Estimated by a model fitted to DFT

Within ML-estimated hybrid DFT (HSE06), interstitial F next to interstitial Mn in monoclinic HfO2 (P21/c) is found to have a complex binding energy (($\mathrm{F_{i}}$–$\mathrm{Mn_{i}}$) (q = 0) formed from $\mathrm{F_{i}}$ (q = -1) + $\mathrm{Mn_{i}}$ (q = +1), positive = bound) of 0.64 eV.

A Ba substitutional on Si next to the N interstitial in 3C-silicon carbide was studied in ML-predicted hybrid DFT (HSE06) (remark: shallow levels aren't counted), where its transition level ε(+1/0) measured from the VBM equals 0.72 eV.

Within ML-hybrid DFT (HSE06), substitutional Ag next to substitutional Pt in diamond cubic silicon (remark: shallow levels aren't counted) is found to have a transition level ε(0/−1) measured down from the CBM of 0.52 eV.

Interstitial H next to interstitial N in β-Ga2O3 (C2/m) was studied in surrogate hybrid DFT (HSE06), where its complex binding energy (($\mathrm{H_{i}}$–$\mathrm{N_{i}}$) (q = +2) formed from $\mathrm{H_{i}}$ (q = +1) + $\mathrm{N_{i}}$ (q = +1), positive = bound) equals 0 eV.

Within surrogate hybrid DFT (HSE06), an In substitutional on Ga next to the Na interstitial in wurtzite gallium nitride (P6$_3$mc, #186) is found to have a complex binding energy (($\mathrm{In_{Ga}}$–$\mathrm{Na_{i}}$) (q = +1) formed from $\mathrm{In_{Ga}}$ (q = 0) + $\mathrm{Na_{i}}$ (q = +1), positive = bound) of 0.07 eV.